Estimated by a model fitted to DFT

surrogate HSE06 predicts that the Naᵢ–Hᵢ pair in sinoite (Si₂N₂O) (remark: shallow levels aren't counted) has an ε(2+/0) − Ev of 2.74 eV.